Mg3InCo2Pt6 (P4mm) | ML-r2SCAN | ρλ product along the least favorable axis 20.1 ×10⁻¹⁶ Ω m²
tetragonal CaZrSn₄ (P4/mmm, #123) | ML-r2SCAN | ρλ product along the least favorable axis 23.0 ×10⁻¹⁶ Ω m²
orthorhombic ErRu₂SiC (Cmcm, #63) | ML-r2SCAN | ρλ product along the least favorable axis 23.6 ×10⁻¹⁶ Ω m²
tetragonal SrFe₂Cu₄ (I4/mmm, #139) | ML-r2SCAN | ρλ product along the least favorable axis 20.3 ×10⁻¹⁶ Ω m²
tetragonal BaZrIn₆ (P4/mmm, #123) | ML-r2SCAN | ρλ product along the least favorable axis 23.8 ×10⁻¹⁶ Ω m²
TiMnP (P-62m) | ML-r2SCAN | ρλ product along the least favorable axis 33.6 ×10⁻¹⁶ Ω m²
orthorhombic Mg₃Sc₂Al₄Sn₈Au₂ (Immm, #71) | ML-r2SCAN | ρλ product along the least favorable axis 32.1 ×10⁻¹⁶ Ω m²
hexagonal Ca₃RhAl₃Sn₂ (P-62m, #189) | ML-r2SCAN | ρλ product along the least favorable axis 20.4 ×10⁻¹⁶ Ω m²
tetragonal YAs₂Zn₂ (I4/mmm, #139) | ML-r2SCAN | ρλ product along the least favorable axis 67 ×10⁻¹⁶ Ω m²
orthorhombic Sc₃Al₂ZnSi₂Pt₆ (Cmcm, #63) | ML-r2SCAN | ρλ product along the least favorable axis 37.5 ×10⁻¹⁶ Ω m²
Ba6La2Ag (C2/m) | ML-r2SCAN | ρλ product along the least favorable axis 76 ×10⁻¹⁶ Ω m²
tetragonal La₈Zr₅SiSn₅Ru (P4/nmm, #129) | ML-r2SCAN | ρλ product along the least favorable axis 60 ×10⁻¹⁶ Ω m²